# Output of a DFT surrogate for known or invented materials (not simulated directly)

indium nickel bismuth selenide (In₂Ni₆Bi₁₃Se₄) (space group F4̄3m)
functional: ML-r2SCAN+rVV10
cohesive energy with spin-orbit coupling: 2.93 eV/atom

ScPtZr2O (space group P4/mmm)
functional: ML-r2SCAN
absorption of a small sphere in water (400 to 700 nm): 18.3 μm²/μm³

La-Y-Pd compound LaY₃Pd₄ (space group Pm)
functional: ML-r2SCAN
interband ε2 (0.75 eV): 43.2

Sc4Al3Co3Si4 (space group I41/amd)
functional: ML-r2SCAN
Poisson ratio: 0.215

CaZnMgPb2 (space group I4mm)
functional: ML-r2SCAN
states at Fermi level: 0.293 per eV per atom

Mn2Sb3O6F (space group P2/c)
functional: ML-r2SCAN+U+rVV10
distance to the next valence band of its spin: 0.006 eV

film of hcp Tl (0001) on δ-ZnCl₂ (010)
functional: ML-r2SCAN+rVV10 with HSE06 band edges
remark: this method failed a lab check
hole barrier: 3.83 eV

HoPtSi (space group Pnma)
functional: ML-r2SCAN
longitudinal sound speed: 4.50 km/s